Q: What does ML-r2SCAN+rVV10 with HSE06 band edges give for substitutional nitrogen on the sulfur site (NS) in trigonal molybdenum sulfide selenide (MoSeS) in P3̄m1 (in the growth that favours it most) (remark: further charges may be stable)?
A: The E_f(q = -1, E_F = E_VBM) is 1.9 eV.